{"compound": "Sr2LuBiO6", "space_group": "P21/c", "system": "(10-1) surface, from the bulk band edges", "method": "ML-hybrid DFT (HSE06)", "ionization potential [eV]": 7.0}
{"compound": "RbY6InTe11", "space_group": "C2/c", "system": "(100) surface, from the bulk band edges", "method": "ML-r²SCAN+rVV10", "ionization potential [eV]": 4.5}
{"compound": "AlAs (aluminium arsenide)", "space_group": "P6₃mc", "system": "(101̄0) face, from the bulk band edges", "method": "ML-DFT (r2SCAN)", "ionization potential [eV]": 5.5}
{"compound": "Co6Cr2O15", "space_group": "Ccc2", "system": "(010) surface, from the bulk band edges", "method": "ML-hybrid DFT (HSE06)", "ionization potential [eV]": 8.3}
{"compound": "AgInO₂ (silver indium oxide)", "space_group": "P6₃/mmc", "system": "(112̄4) face, from the bulk band edges", "method": "ML-r²SCAN+U", "ionization potential [eV]": 5.4}
{"compound": "GdSc₃O₆", "space_group": "C2/c", "system": "(1 0 1̄) face, from the bulk band edges", "method": "ML-hybrid DFT (HSE06)", "ionization potential [eV]": 6.9}
{"compound": "La3MnInS7", "space_group": "P63", "system": "(10-10) surface, from the bulk band edges", "method": "ML-DFT (r2SCAN)", "ionization potential [eV]": 5.3}
{"compound": "Ca₃PbS₄", "space_group": "C2/m", "system": "(0 0 1) face, from the bulk band edges", "method": "ML-hybrid DFT (HSE06)", "ionization potential [eV]": 4.8}
{"compound": "C₈H₁₀N₆O₂", "space_group": "P2₁/c", "system": "(0 1 1) face, from the bulk band edges", "method": "ML-DFT (r2SCAN)", "ionization potential [eV]": 6.1}
{"compound": "Ag2Cu(NO3)4", "space_group": "P-1", "system": "(011) surface, from the bulk band edges", "method": "ML-DFT (r2SCAN)", "ionization potential [eV]": 6.7}
{"compound": "C18H28N2O9", "space_group": "C2", "system": "(10-1) surface, from the bulk band edges", "method": "ML-hybrid DFT (HSE06)", "ionization potential [eV]": 6.5}
{"compound": "CaNb₂O₆ (calcium metaniobate)", "space_group": "C2/m", "system": "(3 1 0) face, from the bulk band edges", "method": "ML-DFT (r2SCAN)", "ionization potential [eV]": 7.7}
{"compound": "Li₂O₂·8H₂O", "space_group": "C2/c", "system": "(0 0 1) face, from the bulk band edges", "method": "ML-hybrid DFT (HSE06)", "ionization potential [eV]": 6.3}
{"compound": "CaB₄O₇ (calcium tetraborate)", "space_group": "Pmn2₁", "system": "(0 1 0) face, from the bulk band edges", "method": "ML-DFT (r2SCAN)", "ionization potential [eV]": 7.3}
{"compound": "NaMnI₃", "space_group": "P6₃/mmc", "system": "(101̄0) face, from the bulk band edges", "method": "ML-hybrid DFT (HSE06)", "ionization potential [eV]": 6.3}
{"compound": "HgZnSe2", "space_group": "I-42d", "system": "(101) surface, from the bulk band edges", "method": "ML-hybrid DFT (HSE06)", "ionization potential [eV]": 6.1}